# Surrogate-model predictions for real and hypothetical materials (not simulated directly)

When orthorhombic Mg₂Cu₄Ir₃ [Cmce, #64] is calculated with ML-DFT (r2SCAN), the width of hyperbolic range is 0.00 eV.
We ran ML-DFT (r2SCAN) on orthorhombic Ti₄AuWC₂ [Fmm2, #42] and found that its width of hyperbolic range is 0.00 eV.
We ran ML-DFT (r2SCAN) on NdCu4Ni8 [I4/mmm] and found that its width of hyperbolic range is 0.00 eV.
When monoclinic RbTa₆Al₃SiC₂ [Cm, #8] is calculated with ML-DFT (r2SCAN), the width of hyperbolic range is 0.00 eV.
We ran ML-DFT (r2SCAN) on Sc3Cu3Al2 [P63/mcm] and found that its width of hyperbolic range is 0.00 eV.
When trigonal Ca₆Pd₂Ag [P-31m, #162] is calculated with ML-DFT (r2SCAN), the width of hyperbolic range is 0.00 eV.
We ran ML-DFT (r2SCAN) on tetragonal Ag₂MgSnSe₄ [P-42m, #111] and found that its width of hyperbolic range is 0.00 eV.
We ran ML-DFT (r2SCAN) on tetragonal Mg₂Ni₉Ag [P4/mmm, #123] and found that its width of hyperbolic range is 0.00 eV.